Surrogate-model predictions

[surrogate HSE06] sapphire (alumina), I_O-C_O complex (remark: shallow levels aren't counted): (3+/+) charge transition level above the VBM = 2.57 eV
[estimated HSE06] o-hafnium oxide (Pca21), Cu_Hf-Cu_Hf complex: pair binding energy ((Cu_Hf-Cu_Hf)^- from Cu_Hf^- + Cu_Hf^0, energy cost of separating the pair) = 1.36 eV